Rb2ScCl5 (I4mm) was studied in ML-r2SCAN+rVV10, where its ΔH_f equals -2.44 eV per atom.
Sc3Zn7N2 (P-3m1) was studied in ML-DFT-r2SCAN, where its electron-phonon resistivity at 300 K equals 25.4 uOhm cm.
Pm-3m LaB6(111) on F-43m ZnS(110) was studied in ML-r2SCAN+rVV10 (remark: this method failed a lab check), where its interfacial work of separation equals 0.62 J/m².
Ag17Sn3Pd6Au2 (Immm) was studied in ML-DFT-r2SCAN, where its ΔH_f equals -0.10 eV per atom.